In place of calculations or measurements, all entries below give a machine-learned model's estimate of what the named method would yield. Some random noise has been added.

The short answer is that the ML-predicted HSE binding energy (positive if they attract) (between neutral defects) for a complex of a fluorine-site vacancy and a hydrogen interstitial in cubic CaF2 is about 1.84 eV.
According to ML-predicted HSE, the Eb (neutral defects, positive = bound) for the Hf_Mg–Se_O pair in B1 magnesium monoxide equals -0.56 eV.
Here the E_bind (neutral defects, positive if bound) for a pair made of beryllium replacing lanthanum and antimony replacing oxygen (BeLa–SbO) in hexagonal La₂O₃ is given by ML-predicted HSE as 2.83 eV.
For the nitrogen-sodium pair (N_i–Na_Ti) in anatase titanium dioxide (#141), the ML-predicted HSE association energy (neutral defects, positive = bound) is 1.8 eV.
At the ML-predicted HSE level, the association energy (neutral pair from neutral constituents, positive means attraction) for the vacancy–titanium complex (Vac_B–Ti_B) in cubic BAs is 2.6 eV.
The ML-predicted HSE result for the binding energy (positive if they attract) (between neutral defects) of a complex of a fluorine interstitial and tellurium incorporated on the oxygen sublattice in α-OSn (P4/nmm) is 0.26 eV.
Applied to a Ru_Cd-Cu_i pair in CdTe (cadmium telluride), ML-predicted HSE gives the binding energy (positive if they attract) (between neutral defects) as 0.6 eV.
For the chlorine–scandium complex (Clᵢ–Sc(In)) in CuAu-I ordered As₂GaIn (an ordered alloy), the ML-predicted HSE pair binding energy for neutral defects (isolated defects minus complex) is 0.6 eV.
